CuBa14GaO16 (P4/mmm), at 300 K
functional: ML-DFT (r2SCAN)
isotopically pure lattice thermal conductivity: 1.2 W/m-K

(100)-oriented AuCa2I3 surface (P21/m)
functional: ML-r²SCAN+rVV10
surface energy per unit area: 0.2 J/m²